# Learned estimates of DFT results for known or invented materials (not simulated directly)

When Ge3As4 in P31c, no. 159 is calculated with ML-r2SCAN meta-GGA, the phonon contribution to the Helmholtz free energy (T = 298 K) is -24 meV atom⁻¹.
We ran ML-r²SCAN+rVV10 on Sc2Si2Te3Se3 in P-1, no. 2 and found that its maximum phonon frequency is 496 cm⁻¹.
We ran ML-r2SCAN meta-GGA on Pd2ZrBi in P63/mmc, no. 194 and found that its reflectance at 633 nm is 48 %.
When Ca2YMg5Ga in F-43m, no. 216 is calculated with ML-r2SCAN meta-GGA, the root-mean-square Fermi velocity is 4.7 ×10⁵ m/s.
When Y3LuGa6Cu2Au6 in C2/m, no. 12 is calculated with ML-r2SCAN meta-GGA, the imaginary relative permittivity (2nk) at 633 nm is 17.
When Sr2YO3 in P-3m1, no. 164 is calculated with ML-r²SCAN+rVV10, the average sound speed v_avg is 4.0 km s⁻¹.
We ran ML-r2SCAN meta-GGA on MgTa2Ge2 in P4/mbm, no. 127 and found that its reflectance at 633 nm is 50 %.
When Ta4In3 in P6/mmm is calculated with ML-r2SCAN meta-GGA, the absorptive part of the interband relative permittivity at 5 eV is 12.
We ran ML-r2SCAN meta-GGA on La4Th3O12 in P-1, no. 2 and found that its Debye temperature (ΘD) is 365 K.
When Mg2NbIrAs2 in Ibam, no. 72 is calculated with ML-r2SCAN meta-GGA, the electronic DOS g(EF) is 0.29 per eV per atom.
We ran ML-r²SCAN+rVV10 on Ca2AlSbS5 in Pnma, no. 62 and found that its magnetization M is 0.00 Bohr magnetons per atom.
We ran ML-r²SCAN+rVV10 on Cu2GeO4 in P21212, no. 18 and found that its m*_DOS,h is 9 m_e.
We ran ML-r²SCAN+U on Cs2Tl4O7 in P-31m and found that its maximum phonon frequency is 544 cm⁻¹.
We ran ML-r2SCAN meta-GGA on Sr2AgIn4Ga3 in P-4m2, no. 115 and found that its reflectance at 450 nm is 61 %.
When Mg3MnO4 in P41212, no. 92 is calculated with ML-r²SCAN+U, the predicted min. direct gap is 3.0 eV.
When Zr5AlSn3 in P63/mcm, no. 193 is calculated with ML-r2SCAN meta-GGA, the Debye temperature from the mean phonon frequency is 307 K.